rhombohedral Mn2SnPbCl12 (R-3m, No. 166) | ML-r2SCAN+U+rVV10 shifted to the HSE06 gap | birefringence at 589 nm: 0.070
BiI3 (C2/m) | ML-r2SCAN+rVV10 shifted to the HSE06 gap | birefringence at 589 nm: 0.146
monoclinic RaTeO3 (P21, No. 4) | ML-r2SCAN shifted to the HSE06 gap | birefringence at 589 nm: 0.081
trigonal Ga2CCl2 (P-3m1, No. 164) | ML-r2SCAN+rVV10 shifted to the HSE06 gap | birefringence at 589 nm: 0.179
K2CdSnBr6 (R-3) | ML-r2SCAN+rVV10 shifted to the HSE06 gap | birefringence at 589 nm: 0.041
orthorhombic AsMg2O2(PO4) (Cmcm, No. 63) | ML-r2SCAN shifted to the HSE06 gap+SOC | birefringence at 589 nm: 0.083
triclinic Ag14H2C19I12O9 (P-1, No. 2) | ML-r2SCAN+rVV10 shifted to the HSE06 gap | birefringence at 589 nm: 0.211
orthorhombic BiGa2N3 (Cmc21, No. 36) | ML-r2SCAN shifted to the HSE06 gap | birefringence at 589 nm: 0.204